Estimated by a model fitted to DFT

Formula & System & Method & Remark & Transition level ε(2−/3−) measured from the VBM [eV] \\
\hline
2H-tungsten(IV) selenide & Ca-O pair ($\mathrm{Ca_{W}}$–$\mathrm{O_{Se}}$) & ML-HSE06 & shallow levels aren't counted & 1.2 \\